{"compound": "BiOI monolayer supported on NbN(100)", "method": "ML-r2SCAN+rVV10 with HSE06 band edges", "remark": "this method failed a lab check", "n-SBH [eV]": -0.77}
{"compound": "monolayer PtTe2 on AuAl2(111)", "method": "ML-r2SCAN+rVV10 with HSE06 band edges", "remark": "this method failed a lab check", "n-SBH [eV]": 0.79}